# A fitted model's guesses for possibly hypothetical materials (not first-principles results)

ML-DFT-r2SCAN run on Sr4CaAg (P4/mmm), (201) surface finished: adsorption energy of S by r2SCAN = -3.4 eV
ML-DFT-r2SCAN run on Ti2Cu3 intermetallic (I4/mmm), (110) facet finished: adsorption energy of OH by r2SCAN = -2.2 eV
ML-DFT-r2SCAN run on Mg3Sc12Pa2V6 intermetallic (P-3m1), (0001) facet finished: adsorption energy of H by r2SCAN = -1.0 eV
an ML model of the study of adsorption in HSE06+D4 (starting from r2SCAN's structures) run on NiSi3P4 (I-42m), (001) facet finished: adsorption energy of S by HSE06+D4 = -1.0 eV
ML-RPBE run on silver antimonide (Ag3Sb) (Pmm2), (001) facet finished: adsorption energy of C by RPBE = 4.3 eV
an ML model of the study of adsorption in HSE06+D4 (starting from r2SCAN's structures) run on La5Si2C2 (Pbam), (101) facet finished: adsorption energy of F by HSE06+D4 = -3.2 eV
ML-DFT-r2SCAN run on SrRu4Cu intermetallic (P2_1/c), (11-1) facet finished: adsorption energy of CH3 by r2SCAN = 0.1 eV
an ML model of the study of adsorption in HSE06+D4 (starting from r2SCAN's structures) run on Cs2K5O2Br3 (I4/mmm), (001) facet finished: adsorption energy of COOH by HSE06+D4 = -0.9 eV
ML-RPBE run on scandium silver silicide (ScAg2Si) (Fm-3m), (110) facet finished: adsorption energy of CO by RPBE = -1.1 eV
an ML model of the study of adsorption in HSE06+D4 (starting from r2SCAN+rVV10's structures) run on silver zinc indium sulfide (AgZnInS3) (Cm), (010) facet finished: adsorption energy of CO by HSE06+D4 = -0.5 eV
ML-DFT-r2SCAN run on ReRuOs (Cmcm), (001) surface finished: adsorption energy of H by r2SCAN = -0.7 eV
an ML model of the study of adsorption in HSE06+D4 (starting from r2SCAN's structures) run on sodium silver telluride (NaAgTe) (I4_1md), (110) facet finished: adsorption energy of CO by HSE06+D4 = -0.4 eV
ML-BEEF-vdW, on RPBE's structures run on AgSiAsS (R3m), (0001) facet finished: adsorption energy of COOH by BEEF-vdW = 0.2 eV
ML-DFT-r2SCAN run on manganese cobalt silicide (Mn5Co6Si) (Immm), (100) facet finished: adsorption energy of CO by r2SCAN = -2.3 eV
ML-RPBE run on Fe3Ga4 intermetallic (C2/m), (31-1) facet finished: adsorption energy of O by RPBE = -0.2 eV
an ML model of the study of adsorption in HSE06+D4 (starting from r2SCAN's structures) run on Sc7Nb2Ge2C7 (Pm), (011) facet finished: adsorption energy of OH by HSE06+D4 = -2.3 eV
ML-DFT-r2SCAN run on Sc5AlPd2Pt3 (I41/amd), (001) surface finished: adsorption energy of CO by r2SCAN = -1.6 eV
an ML model of the study of adsorption in HSE06 (starting from r2SCAN's structures) run on RaGe4O9 (P-6c2), (10-11) facet finished: adsorption energy of F by HSE06 = 0.5 eV
an ML model of the study of adsorption in HSE06+D4 (starting from r2SCAN's structures) run on VZn14Si (Pmmm), (011) surface finished: adsorption energy of C by HSE06+D4 = 3.1 eV
ML-RPBE run on silver iridium boride (AgIrB3) (Cmcm), (131) facet finished: adsorption energy of N by RPBE = -0.4 eV
ML-DFT-r2SCAN run on strontium platinum germanide (SrPtGe) (P4/nmm), (001) facet finished: adsorption energy of H2O by r2SCAN = -0.7 eV
ML-RPBE run on Li5CuCo3Si3O12 (Pc), (210) facet finished: adsorption energy of H by RPBE = -0.2 eV
ML-RPBE run on V6As5 (Ibam), (100) surface finished: adsorption energy of N by RPBE = -0.7 eV
ML-RPBE run on La7CI3N2 (P2_1/m), (10-1) facet finished: adsorption energy of CO by RPBE = -1.8 eV
an ML model of the study of adsorption in HSE06 (starting from r2SCAN's structures) run on ZnAlAsS (Pca2_1), (010) facet finished: adsorption energy of S by HSE06 = 0.8 eV
an ML model of the study of adsorption in HSE06+D4 (starting from r2SCAN's structures) run on WFe intermetallic (Cmmm), (001) facet finished: adsorption energy of N by HSE06+D4 = -1.9 eV
ML-RPBE run on MnNiAl2 intermetallic (P4/mmm), (102) facet finished: adsorption energy of O by RPBE = -1.0 eV
ML-RPBE run on delafossite CuEuO2, (01-12) facet finished: adsorption energy of Cl by RPBE = -0.4 eV
ML-DFT-r2SCAN run on Ba2Sn (Pnma), (001) surface finished: adsorption energy of N by r2SCAN = -0.2 eV
ML-DFT-r2SCAN run on Hf2ZnN (Cmcm), (150) surface finished: adsorption energy of H by r2SCAN = -0.8 eV
ML-DFT-r2SCAN run on titanium indium nitride (Ti4InN) (Cmcm), (021) facet finished: adsorption energy of Cl by r2SCAN = -2.9 eV
an ML model of the study of adsorption in HSE06+D4 (starting from r2SCAN's structures) run on hafnium nickel boride (Hf3NiB3) (Cmcm), (010) facet finished: adsorption energy of O by HSE06+D4 = -2.9 eV